Compound & Symmetry & Theory & Result \\
\hline
Ti2Se3S & P-421m & ML-r2SCAN & shear modulus G 20.5 GPa \\
Cu2ThBr6 & P1 & ML-DD-r²SCANH with spin-orbit coupling & estimated VBM–CBM gap 4.46 eV \\